Surrogate-model predictions (not calculations):

| crystal | space group | theory | remark | highest zone-center phonon frequency [cm⁻¹] |
|---|---|---|---|---|
| Na$_{4}$Ga$_{3}$Sb$_{4}$P$_{2}$ | I$\bar{4}$3m, no. 217 | ML-r2SCAN+rVV10 | without LO-TO splitting | 320 |
| Sr2AuSi | Cmcm | ML-r2SCAN | without LO-TO splitting | 264 |
| RbFeO2 | P-62c | ML-r2SCAN | without LO-TO splitting | 767 |
| SrSiO$_{2}$(OH)$_{2}$ | Fdd2, no. 43 | ML-r2SCAN | without LO-TO splitting | 3192 |